A fitted model's guesses for materials that may not exist

We ran ML-r2SCAN with HSE06 band edges on the K_Ba defect in Ba4AgAuO6 (Cmcm) (remark: further charges may be stable) and found that its transition level ε(0/-) measured from the VBM is 0.3 eV.
We ran ML-r2SCAN meta-GGA on LaCu2SrO4 (P-3m1) and found that its hole effective mass is 7 m_e.
When amorphous Si0.6Al0.4O0.72N0.72 on monolayer WSe2 is calculated with ML-r2SCAN with hybrid band edges (remark: a learned potential made the glass; this method failed a lab check), the CBO (Si0.6Al0.4O0.72N0.72 − WSe2) is 1.5 eV.
We ran an ML model of a dielectric-dependent hybrid + spin-orbit coupling on the β-AlGa0.75In0.25O3/β-In0.5Al0.5GaO3 heterojunction (substrate: β-Ga2O3(010)) (remark: this method failed a lab check) and found that its VBO (β-AlIn0.25Ga0.75O3 − β-Al0.5In0.5GaO3) is -0.3 eV.
We ran ML-r2SCAN with HSE06 band edges on the ZnO (000-1)/V3Pd interface (remark: this method failed a lab check) and found that its Schottky barrier to the conduction band is 0.2 eV.
We ran ML-r2SCAN meta-GGA on MnPt7Si2 (I4/mmm) and found that its compression modulus is 223 GPa.
When La2Nb15Al10Ni3Sb5Ir10 (I-4m2) is calculated with ML-r2SCANh, the estimated electronic band gap is 0.5 eV.
We ran an ML model of the study of adsorption in HSE06 (starting from r2SCAN's structures) on the (20-1) surface of Cu3Se4 (C2/m) and found that its HSE06 adsorption energy of S is 0.7 eV.